Machine-learning estimates, not calculations

ML-estimated DFT-r2SCAN gives interstitial Zr diffusion in La$_{2}$O$_{3}$ (space group P$\bar{3}$m1, No. 164) (hexagonal, charge state +4) a migration barrier of 1.74 eV.
estimated DFT-r2SCAN gives As migration by the interstitial mechanism in HfO2 (space group Pca21) (polar orthorhombic, charge 0) a migration barrier of 1.2 eV.
surrogate DFT-r2SCAN gives interstitial Hf diffusion in BeO (space group P6$_{3}$mc, No. 186) (wurtzite, charge state +2) a migration barrier of 1.7 eV.
estimated DFT-HSE06 predicts that interstitial Ru diffusion in SiC (space group P6$_{3}$mc, No. 186) (4H, charge state +4) has a migration barrier of 3.31 eV.
estimated DFT-HSE06 gives the Sr–vacancy pair moving on the In sublattice in In$_{2}$O$_{3}$ (space group Ia$\bar{3}$, No. 206) (bixbyite, charge state -4) a migration barrier of 2.31 eV.
ML-estimated DFT-r2SCAN predicts that interstitial vanadium diffusion in WSe$_{2}$ (space group P6$_{3}$/mmc, No. 194) (bulk 2H, charge state +2) has a migration barrier of 1.43 eV.
estimated DFT-r2SCAN predicts that interstitial N diffusion in Ga$_{2}$O$_{3}$ (space group C2/m, No. 12) (β-phase, charge state -3) has a migration barrier of 1.5 eV.
ML-predicted DFT-r2SCAN gives interstitial vanadium diffusion in SnO (space group P4/nmm, No. 129) (tetragonal, charge state +2) a migration barrier of 0.98 eV.
estimated DFT-r2SCAN predicts that Re migration by the vacancy mechanism in Al2O3 (space group C2/m) (θ-phase, on Al's site, paired with a vacancy of Al, charge +1) has a migration barrier of 3.15 eV.
estimated DFT-r2SCAN gives interstitial Co diffusion in CdTe (space group F$\bar{4}$3m, No. 216) (zinc-blende, charge state +1) a migration barrier of 0.44 eV.
estimated DFT-HSE06 predicts that interstitial Ru diffusion in ZnO (space group P6$_{3}$mc, No. 186) (wurtzite, charge state 0) has a migration barrier of 1.24 eV.
ML-DFT-r2SCAN predicts that the As–vacancy pair moving on the O sublattice in Sc$_{2}$O$_{3}$ (space group Ia$\bar{3}$, No. 206) (bixbyite, charge state -1) has a migration barrier of 3.19 eV.
ML-estimated DFT-HSE06 predicts that the S–vacancy pair moving on the Te sublattice in ZnTe (space group F$\bar{4}$3m, No. 216) (zinc-blende, charge state +2) has a migration barrier of 1.44 eV.
ML-DFT-r2SCAN gives the P–vacancy pair moving on the As sublattice in AlAs (space group F$\bar{4}$3m, No. 216) (zinc-blende, charge state +1) a migration barrier of 2.49 eV.
ML-predicted DFT-r2SCAN predicts that Au migration by the interstitial mechanism in Si (space group Fd-3m) (diamond-cubic, charge 0) has a migration barrier of 0.4 eV.
ML-predicted DFT-r2SCAN predicts that Ga migration by the interstitial mechanism in LiTaO3 (space group R3c) (rhombohedral, charge +3) has a migration barrier of 1.93 eV.
ML-estimated DFT-HSE06 predicts that interstitial Fe diffusion in ZrO$_{2}$ (space group P4$_{2}$/nmc, No. 137) (tetragonal, charge state 0) has a migration barrier of 1.59 eV.
ML-predicted DFT-HSE06 predicts that interstitial Ru diffusion in Cu$_{2}$O (space group Pn$\bar{3}$m, No. 224) (cuprite, charge state +1) has a migration barrier of 0.91 eV.